Surrogate-model predictions

* HoTl (110)/lead sulfide (110) interface: ML-r2SCAN+rVV10 (remark: this method failed a lab check: work of separation) W_sep 1.46 J/m^2
* MnGa (001)/HfRu (100) interface: ML-r2SCAN+rVV10 W_sep 4.34 J/m^2
* cubic cadmium selenide (111)A/Sb2Te2Se (0001) interface: ML-r2SCAN+rVV10 W_sep 0.27 J/m^2
* indium (110)/Y2BiO2 (101) interface: ML-r2SCAN+rVV10 W_sep 0.9 J/m^2
* rhombohedral indium monoselenide (0001)/hexagonal cadmium sulfide (10-10) interface: ML-r2SCAN+rVV10 W_sep 0.32 J/m^2
* silicon diselenide (010)/cubic strontium zirconate (100) interface: ML-r2SCAN+rVV10 W_sep 0.42 J/m^2
* ScPt3 (111)/TiGa3 (101) interface: ML-r2SCAN+rVV10 W_sep 3.67 J/m^2
* Cu3Al (001)/VNi3 (101) interface: ML-r2SCAN+rVV10 W_sep 3.98 J/m^2
* I4/mcm CoSn2(110) on P6/mmm TiB2(0001): ML-r2SCAN+rVV10 W_sep 3.74 J/m^2
* thallium (0001) on ruthenium diboride (110): ML-r2SCAN+rVV10 (remark: this method has passed no lab check, and failed one on pairs that react) W_sep 1.54 J/m^2
* P63/mmc Pr(0001) on P63/mcm Hf5Ge3(10-11): ML-r2SCAN+rVV10 W_sep 2.55 J/m^2
* Fm-3m Cu(110) on P42/mnm MgH2(110): ML-r2SCAN+rVV10 (remark: this method failed a lab check: work of separation) W_sep 1.48 J/m^2
* Nb3Se4 (10-10)/dicobalt silicide (001) interface: ML-r2SCAN+rVV10 W_sep 1.86 J/m^2
* titanium nitride (001) on iridium oxide (101): ML-r2SCAN+rVV10 (remark: this method has passed no lab check, and failed one on pairs that react) W_sep 2.82 J/m^2
* P63/mmc Zn(0001) on Pm-3m YMg(110): ML-r2SCAN+rVV10 W_sep 2.01 J/m^2
* Hf5Si3 (10-10)/rhombohedral lanthanum aluminate (11-20) interface: ML-r2SCAN+rVV10 (remark: this method failed a lab check: work of separation) W_sep 2.47 J/m^2
* TaRu (101)/bismuth telluride (0001) interface: ML-r2SCAN+rVV10 (remark: this method failed a lab check: work of separation) W_sep 1.94 J/m^2
* Fm-3m Ag(111) on I41md NbP(103): ML-r2SCAN+rVV10 W_sep 1.87 J/m^2
* Im-3m K(110) on Pmmn Cu3Al(021): ML-r2SCAN+rVV10 W_sep 1.22 J/m^2
* SrMg (100)/lanthanum hexaboride (111) interface: ML-r2SCAN+rVV10 W_sep 1.41 J/m^2
* vanadium (110)/V3Sn (111) interface: ML-r2SCAN+rVV10 W_sep 4.48 J/m^2
* R-3m Bi2Te2S(0001) on R-3m Ge4As2Te7(0001): ML-r2SCAN+rVV10 W_sep 0.32 J/m^2
* Ta6S (001)/ditantalum boride (211) interface: ML-r2SCAN+rVV10 W_sep 4.64 J/m^2
* hafnium nitride (100)/iridium oxide (100) interface: ML-r2SCAN+rVV10 W_sep 4.19 J/m^2